These calculated values have been blurred a little, so none is exact.

Note on selenium substituted for germanium or silicon at the interface of Si0.75Ge0.25 grown on Si(110) (sheet concentration of 1.19×10¹⁴ atoms/cm²) (remark: the alloy is an ordered stand-in): E(impurity at interface) − E(impurity in bulk Si) with approximate r2SCAN meta-GGA is about -0.04 eV.
As for Ca incorporated on the Zr sublattice next to Ca incorporated on the Zr sublattice in m-ZrO2 (remark: the host may rearrange around Ca_Zr–Ca_Zr(-2)), the metastable triple acceptor level (2-/3-) above E_v with approximate r2SCAN meta-GGA comes out at 2.02 eV.
According to approximate dielectric-dependent hybrid+SOC, the ΔE_c (Ba0.5Pb0.5Hf0.75Ge0.25O3 relative to Ba0.5Pb0.5ZrO3) for the BaxPb1−xZrO3 (x = 0.5)/Ba0.5Pb0.5Hf0.75Ge0.25O3 interface on Ba0.5Pb0.5Hf0.75Ge0.25O3(001) (remark: this method failed a lab check: barrier for electrons) equals 0.00 eV.
Method: approximate r2SCAN meta-GGA; property: E(impurity at interface) − E(impurity in bulk Si); structure: Sn in place of Ge or Si at the interface of Si0.5Ge0.5 on Si(111) (0.65×10¹⁴ per cm²) (remark: the alloy is an ordered stand-in); value: -0.01 eV.
Checked the approximate HSE06+SOC ΔE_c (In0.5Al0.5P relative to In0.375Al0.625As0.1875P0.8125) for the In0.375Al0.625As0.1875P0.8125/InxAl1−xP (x = 0.5) interface on GaAs(001) and got about 0.18 eV.
The approximate r2SCAN meta-GGA value of the migration energy along [0 1 0] for interstitial Zn (Zn(i)) diffusion in β-Ga2O3 (doubly positive) is about 0.6 eV.
Checked the approximate HSE06 hybrid DFT ΔE_seg (Si0.5Ge0.5 bulk → interface) for N in place of Ge or Si at the interface of Si0.5Ge0.5 on Si(111) (1.95×10¹⁴ per cm²) (remark: another sort of site lies lower; the alloy is an ordered stand-in) and got -0.3 eV.
For the impurity segregation energy from the bulk for P substituting for Si in plane 2 (site 1, 4 Si neighbors) at the a-Co0.50Si0.50/Si interface, sample 2, the approximate HSE06 (VASP, unrelaxed, k points: 2) value is -1.13 eV.
In approximate HSE06 hybrid DFT, the migration energy along [0 1 0] associated with interstitial P (P(i)) diffusion in θ-Al2O3 (net charge +5) (remark: r2SCAN's barrier changed by +0.41 eV from the smaller supercell to the larger, so it may not be converged in the cell's size; In r2SCAN a form with the displaced host atom further from the guest, or the host further rearranged, lies up to 0.6 eV below the lowest compact form) is 2.59 eV.
The approximate HSE06 hybrid DFT data give the E_b (energy released on pairing) for neutral pair from neutral constituents for W incorporated on the Hf sublattice next to a missing Hf atom in monoclinic ordered Hf0.5Zr0.5O2 (Pc, no. 7, alloy with ordered site occupancy) (remark: W_Hf–v_Hf can rearrange into a lower defect; v_Hf(0) can rearrange into a lower defect; the host may rearrange around v_Hf(0); v_Hf can rearrange into a lower defect; a level of W_Hf–v_Hf may be missing) as 4.13 eV.
Approximate HSE06 hybrid DFT | Ca incorporated on the Zr sublattice next to Ge incorporated on the Zr sublattice in m-ZrO2 | metastable transition level (3-/4-) below E_c | about 0.93 eV
The approximate r2SCAN meta-GGA prediction for the energy change on moving the impurity from the interior of InP to the interior of In0.5Ga0.5As of Cd in place of Ga or In at the interface of In0.5Ga0.5As on InP(001) (1.43×10¹⁴ per cm²) is -0.3 eV.
The approximate r2SCAN meta-GGA functional places the minimum energy found with respect to the nearest pair for charge +2 and defect–defect distance 3.43 Å for Cl on O's site next to Si on Al's site in α-Al2O3 (R-3c) at 0.24 eV.
The triple donor level (3+/2+) above E_v for N incorporated on the O sublattice next to S incorporated on the O sublattice in O1 Zn1 (remark: N_O–S_O can rearrange into a lower defect), according to approximate PBE0, is about 0.7 eV.
Here the metastable acceptor level (0/-) below E_c for Sn incorporated on the Ge sublattice next to the F interstitial in zinc-blende Si0.5Ge0.5 (alloy with ordered site occupancy) (remark: Sn_Ge–F_i(0) may not be converged) is given by approximate HSE06 hybrid DFT as about 0.77 eV.
Estimated ΔE (main interface site → interstitial site in bulk InP) for In0.5Al0.5As on InP(001) with Cu incorporated interstitially at the interface (sheet concentration of 1.43×10¹⁴ atoms/cm²) (approximate HSE06 hybrid DFT): 0.02 eV.
